Learned estimates of DFT results for real and hypothetical materials (not first-principles results)

a hexagonal Ru(0001) contact on cubic KBr(100) was studied in ML-r2SCAN+rVV10 with HSE06 band edges (remark: this method failed a lab check), where its Ec − EF at the interface equals 1.80 eV.
Within ML-r2SCAN+rVV10 with HSE06 band edges, a monoclinic Ta₂Se₃(101̄) contact on trigonal CaZn₂As₂(0001) (remark: this method failed a lab check) is found to have an Ec − EF at the interface of 1.24 eV.
a L21 Co₂FeAl(110) contact on cubic LiBr(100) was studied in ML-r2SCAN+rVV10 with HSE06 band edges (remark: this method failed a lab check), where its Ec − EF at the interface equals 2.92 eV.
a trigonal Sc₂C(011̄1) contact on cubic SiGe(110) was studied in ML-r2SCAN+rVV10 with HSE06 band edges (remark: this method failed a lab check), where its Ec − EF at the interface equals 0.61 eV.
a cubic Ir(110) contact on α-NdB₃O₆(101̄) was studied in ML-r2SCAN+rVV10 with HSE06 band edges (remark: this method failed a lab check; 4f levels left out), where its Ec − EF at the interface equals 3.79 eV.
Within ML-r2SCAN+rVV10 with HSE06 band edges, Pm-3m ScPd3(110) on Pnma Sb2S3(101) (remark: this method failed a lab check) is found to have an Ec − EF at the interface of 0.76 eV.
Within ML-r2SCAN+rVV10 with HSE06 band edges, a hexagonal Ru(0001) contact on cubic AlP(100) (remark: this method failed a lab check) is found to have an Ec − EF at the interface of 0.99 eV.
P4/mmm CoPt(001) on Fd-3m ZnGa2O4(100) was studied in ML-r2SCAN+rVV10 with HSE06 band edges (remark: this method failed a lab check), where its Ec − EF at the interface equals 0.85 eV.
P63/mmc Er(10-10) on Fm-3m K2Se(110) was studied in ML-r2SCAN+rVV10 with HSE06 band edges (remark: this method failed a lab check; 4f levels left out), where its Ec − EF at the interface equals 0.12 eV.
a CsCl-type NdZn(100) contact on cubic SrO(100) was studied in ML-r2SCAN+rVV10 with HSE06 band edges (remark: this method failed a lab check; 4f levels left out), where its Ec − EF at the interface equals 1.12 eV.
a monoclinic TiO(201̄) contact on monazite-type LaVO₄(001) was studied in ML-r2SCAN+rVV10 with HSE06 band edges (remark: this method failed a lab check), where its Ec − EF at the interface equals 0.67 eV.
Within ML-r2SCAN+rVV10 with HSE06 band edges, an orthorhombic Pt₃Ge₂(100) contact on trigonal Ge₂Sb₂Te₅(0001) (remark: this method failed a lab check) is found to have an Ec − EF at the interface of 0.15 eV.